Compound & Symmetry & System & Theory & Result \\
\hline
KNaLaSbO5 & P4/nmm & at 300 K & ML-r²SCAN & isotope-pure lattice thermal conductivity (LTC) 2.5 W/(m·K) \\
erbium ultraphosphate (ErP₅O₁₄) & C2/c, No. 15 & T = 300 K & ML-r²SCAN & isotope-pure lattice thermal conductivity (LTC) 1.8 W/(m·K) \\
Fe₇Cu₂O₇F₁₂ & P2₁, No. 4 & temperature: 300 & ML-r²SCAN & isotope-pure κph at room temperature, averaged over directions (BTE, r2SCAN) 5 W/(m·K) \\
CuInSnS₄ & C2/m, No. 12 & temperature: 300 & ML-r²SCAN+rVV10 & isotope-pure κph at room temperature, averaged over directions (BTE, r2SCAN) 4 W/(m·K) \\